Machine-learning estimates, not calculations

ML-predicted hybrid DFT (HSE06) run on magnesium monoxide (MgO) in Fm-3m, defect pair of substitutional Ge on the Mg site and substitutional F on the O site (Ge_Mg–F_O) finished: binding energy (positive if they attract) (F_O(+1) + Ge_Mg(-2) → F_O–Ge_Mg(-1)) = 1.68 eV
ML-hybrid DFT (HSE06) run on zinc-blende gallium(III) antimonide in F-43m, defect pair of C at an interstitial site and substitutional Si on the Sb site (C_i–Si_Sb) (remark: shallow levels aren't counted) finished: transition level below conduction band (+1/-1) = 0.43 eV
ML-predicted hybrid DFT (HSE06) run on hafnium(IV) oxide (HfO2) in Pca21, defect pair of substitutional Zr on the Hf site and substitutional In on the Hf site (Zr_Hf–In_Hf) finished: binding energy (positive if they attract) (Fermi level at the conduction band's bottom) = -0.4 eV
estimated hybrid DFT (HSE06) run on zinc-blende ZnS in F-43m, C on S's site next to interstitial Fe (remark: shallow levels aren't counted) finished: transition level above valence band (+2/+1) = 0.28 eV
ML-predicted hybrid DFT (HSE06) run on beta-trisilicon tetranitride in P63/m, defect pair of substitutional Ge on the Si site and substitutional Ga on the Si site (Ge_Si–Ga_Si) finished: binding energy (positive if they attract) (Ga_Si(0) + Ge_Si(0) → Ga_Si–Ge_Si(0)) = -0.02 eV
ML-predicted hybrid DFT (HSE06) run on hafnium(IV) silicate (HfSiO4) in I41/amd, defect pair of substitutional Ti on the Si site and substitutional In on the Hf site (Ti_Si–In_Hf) finished: binding energy (positive if they attract) (Fermi level at the valence band's top) = 0.15 eV
surrogate DFT (r2SCAN) run on 4H-carborundum, diffusion of interstitial Ba, +2 charge state finished: migration barrier = 2.28 eV
surrogate hybrid DFT (HSE06) run on α-Al2O3 in R-3c, La on Al's site next to Ta on Al's site (remark: shallow levels aren't counted) finished: transition level above valence band (+1/0) = 5.8 eV
estimated hybrid DFT (HSE06) run on fluorite calcium difluoride, defect pair of Cr at an interstitial site and substitutional B on the Ca site (Cr_i–B_Ca) (remark: shallow levels aren't counted) finished: transition level above valence band (+1/-1) = 7.4 eV
estimated hybrid DFT (HSE06) run on monoclinic zirconium(IV) oxide in P21/c, defect pair of Cr at an interstitial site and substitutional Ti on the Zr site (Cr_i–Ti_Zr) (remark: shallow levels aren't counted) finished: transition level above valence band (+4/+3) = 0.22 eV
ML-estimated hybrid DFT (HSE06) run on hexagonal La2O3 in P-3m1, Li on La's site next to interstitial K finished: binding energy (positive if they attract) (between neutral defects) = 4.67 eV
ML-estimated hybrid DFT (HSE06) run on alpha-tin(II) oxide, defect pair of substitutional Zr on the Sn site and substitutional Al on the Sn site (Zr_Sn–Al_Sn) finished: binding energy (positive if they attract) (Al_Sn(0) + Zr_Sn(0) → Al_Sn–Zr_Sn(0)) = 0.03 eV
ML-predicted hybrid DFT (HSE06) run on bixbyite yttrium sesquioxide, diffusion of interstitial Cd, +2 charge state finished: migration barrier = 0.99 eV
surrogate hybrid DFT (HSE06) run on rutile tin(IV) oxide, defect pair of Be at an interstitial site and substitutional Sb on the Sn site (Be_i–Sb_Sn) finished: binding energy (positive if they attract) (Sb_Sn(+1) + Be_i(+2) + 2 e⁻ → Sb_Sn–Be_i(+1)) = -0.42 eV
ML-predicted hybrid DFT (HSE06) run on elemental silicon-I, defect pair of Li at an interstitial site and substitutional Bi (Li_i–Bi_Si) (remark: shallow levels aren't counted) finished: transition level above valence band (+2/+1) = 0.78 eV
ML-hybrid DFT (HSE06) run on ordered ferroelectric Hf0.5Zr0.5O2, diffusion of interstitial Ba, +2 charge state finished: migration barrier = 1.89 eV
ML-predicted hybrid DFT (HSE06) run on 2H-aluminium nitride, defect pair of substitutional Ti on the Al site and substitutional Sr on the Al site (Ti_Al–Sr_Al) finished: binding energy (positive if they attract) (Sr_Al(-1) + Ti_Al(-1) → Sr_Al–Ti_Al(-2)) = -0.35 eV
ML-estimated hybrid DFT (HSE06) run on monoclinic gallium sesquioxide, defect pair of H at an interstitial site and substitutional P on the O site (H_i–P_O) (remark: shallow levels aren't counted) finished: transition level above valence band (+4/+2) = 1.51 eV
ML-estimated hybrid DFT (HSE06) run on alpha-germanium, defect pair of Ni at an interstitial site and substitutional N (Ni_i–N_Ge) finished: binding energy (positive if they attract) (between neutral defects) = 0.56 eV
estimated hybrid DFT (HSE06) run on boron nitride (BN) in F-43m, defect pair of substitutional Mn on the B site and substitutional Mn on the B site (Mn_B–Mn_B) (remark: shallow levels aren't counted) finished: transition level above valence band (0/-1) = 3.24 eV
estimated hybrid DFT (HSE06) run on wurtzite GaN in P63mc, Sr on Ga's site next to Y on Ga's site finished: binding energy (positive if they attract) (Sr_Ga(0) + Y_Ga(0) → Sr_Ga–Y_Ga(0)) = 0.01 eV
estimated hybrid DFT (HSE06) run on tetragonal strontium titanium trioxide, defect pair of substitutional Ga on the O site and substitutional As on the O site (Ga_O–As_O) (remark: shallow levels aren't counted) finished: transition level above valence band (-1/-2) = 2.68 eV
estimated DFT (r2SCAN) run on zinc-blende aluminium arsenide, diffusion of interstitial Au, -1 charge state finished: migration barrier = 0.76 eV
ML-predicted hybrid DFT (HSE06) run on ZrSiO4 in I41/amd, B on Zr's site next to Mg on Zr's site (remark: shallow levels aren't counted) finished: transition level above valence band (+2/+1) = 0.04 eV